Machine-learning estimates, not calculations

formula & space group & case & functional & remark & result \\
\hline
4H-SiC & P63mc & nearest-neighbor pair of substitutional Sn on the C sublattice and an O_C substitution & ML-HSE06 & shallow levels aren't counted & position of the +2/0 level above the VBM 1.84 eV \\
CaF2 & Fm-3m & Au_i^+1, fluorite-type & estimated r2SCAN & - & diffusion barrier 1.02 eV \\
wurtzite AlN & - & nearest-neighbor pair of hafnium in place of one aluminum atom and cadmium in place of one aluminum atom & ML-predicted HSE06 & - & defect-pair binding energy for Cd_Al(-1) + Hf_Al(+1) → Cd_Al–Hf_Al(0) 0.63 eV \\
HfO2 & - & interstitial B atom [-3], polar orthorhombic & ML-predicted HSE06 & - & diffusion barrier 1.5 eV \\
wurtzite ZnO & P63mc & C interstitial paired with a Fe interstitial & surrogate HSE06 & - & pair binding energy for a Fermi level at the conduction band's bottom 0.74 eV \\
cubic Y2O3 & Ia-3 & Li_Y-Zr_Y pair & ML-predicted HSE06 & - & binding energy (Fermi level at mid-gap) 0.71 eV \\
baddeleyite (ZrO2) & - & As_O-Cl_O complex & surrogate HSE06 & - & energy gain upon As_O(-1) + Cl_O(+1) → As_O–Cl_O(0) 0.57 eV \\
HfSiO4 & I41/amd & +2 state of Nb_int, zircon-type & ML-r2SCAN & - & kinetic barrier to long-range diffusion 0.52 eV \\
Si2N2O & Cmc21 & extra H atom between lattice sites paired with an interstitial Li atom at nearest-neighbour distance & surrogate HSE06 & - & binding energy of the complex formed via H_i(-1) + Li_i(-1) → H_i–Li_i(-2) -0.21 eV \\
α-quartz silicon(IV) oxide & - & Hf at the Si position neighboring interstitial vanadium & ML-estimated DFT-HSE06 & - & binding energy (positive if they attract) (between neutral defects) 0.62 eV \\
bulk 2H-WS2 & - & Se_S substitution beside a cadmium atom occupying a tungsten site & ML-estimated HSE06 & shallow levels aren't counted & transition level above valence band (-1/-2) 0.74 eV \\
SiGe, ordered as zinc blende (the real alloy is random) & - & F at an interstitial site and an extra Co atom between lattice sites on neighbouring sites & ML-estimated HSE06 & - & binding energy (attraction positive) for Co_i(+1) + F_i(-1) → Co_i–F_i(0) 0.62 eV \\
zinc-blende GaSb & F-43m & interstitial F immediately neighbouring Sc substituting for Ga & estimated HSE06 & - & binding energy (positive if they attract) (Sc_Ga(0) + F_i(+1) → Sc_Ga–F_i(+1)) 0.28 eV \\
θ-Al2O3 & - & F on O's site next to interstitial N & ML-estimated HSE06 & shallow levels aren't counted & E(0/-2) − E_VBM 6.34 eV \\
rutile SnO2 & - & Al at a Sn site next to Mn in place of one Sn atom & estimated HSE06 & - & stabilization energy of the pair in Al_Sn(-1) + Mn_Sn(0) → Al_Sn–Mn_Sn(-1) 0.13 eV \\
2H-WSe2 & P63/mmc & P substituting for Se and S on the Se sublattice side by side & estimated HSE06 & - & binding energy, neutral complex from neutral partners -0.02 eV \\
zinc-blende CdTe & F-43m & B on Cd's site next to a vacancy of Cd & ML-estimated HSE06 & shallow levels aren't counted & +1/-1 level below the conduction band minimum 1.17 eV \\
zinc-blende GaP & - & nearest-neighbour pair of substitutional Se on the P site and one Na atom in place of a host Ga atom & ML-predicted HSE06 & - & Fermi-level-dependent binding energy at mid-gap 1.15 eV \\
diamond & - & interstitial Cr atom as a nearest neighbour of the C interstitial & ML-HSE06 & shallow levels aren't counted & +1/0 level relative to the VBM 2.64 eV \\
ZnTe & - & 0 state of Mn on the Zn site paired with a Zn vacancy, zinc-blende & surrogate HSE06 & - & long-range migration barrier 1.5 eV \\
β-Si3N4 & - & complex of aluminum replacing a silicon atom and an Al_Si substitution & ML-predicted HSE06 & - & binding energy associated with Al_Si(-1) + Al_Si(0) → Al_Si–Al_Si(-1) 0.24 eV \\
zinc-blende AlAs & - & diffusing N interstitials [-3] & estimated HSE06 & - & hopping barrier for long-range diffusion 1.59 eV \\
α-SnO & - & extra H atom between lattice sites in the first coordination shell of I substituting for O & estimated HSE06 & - & complex binding energy with E_F at the conduction band's bottom -0.09 eV \\
rock-salt MgO & - & complex of B at a Mg site and substitutional Ge on the Mg sublattice & ML-HSE06 & - & defect-pair binding energy for B_Mg(+1) + Ge_Mg(+2) → B_Mg–Ge_Mg(+3) 0.15 eV \\
tetragonal SrTiO3 & - & Fe on Ti's site next to Si on Ti's site & surrogate HSE06 & shallow levels aren't counted & depth of the -1/-2 level below the CBM 0.28 eV \\
Ru & P63/mmc & copper migration by the vacancy mechanism, hcp, on Ru's site, paired with a vacancy of Ru & surrogate r2SCAN & - & migration barrier 2.06 eV \\
HfZrO4 & Pc & Ti in place of one Hf atom beside Ca replacing a Zr atom, an ordered alloy & ML-HSE06 & shallow levels aren't counted & -2/-3 level, VBM-referenced 4.13 eV \\
BN & F-43m & Br migration by the interstitial mechanism, zinc-blende, charge +1 & surrogate HSE06 & - & long-range migration barrier 1.66 eV \\
hexagonal GaN & - & nearest-neighbour pair of Ag substituting for Ga and Ga substituting for N & surrogate HSE06 & - & binding energy (positive if they attract) (Ag_Ga(-1) + Ga_N(+1) → Ag_Ga–Ga_N(0)) 3.35 eV \\
In0.5Ga0.5As, with In and Ga in alternate (001) planes (the real alloy is mostly random) & - & Be on Ga's site next to Ca on Ga's site & surrogate HSE06 & shallow levels aren't counted & transition level above valence band (-1/-2) 0.22 eV \\
zircon, ZrSiO4 & - & Ta_Zr substitutional defect and one In atom in place of a host Si atom side by side & ML-HSE06 & shallow levels aren't counted & energy of the -1/-2 transition below the conduction band bottom 0.38 eV \\
fluorite CeO2 & - & nearest-neighbor pair of Ta in place of one Ce atom and a Be atom occupying a Ce site & ML-estimated HSE06 & shallow levels aren't counted & +3/+2 transition level relative to the CBM (downward) 2.93 eV \\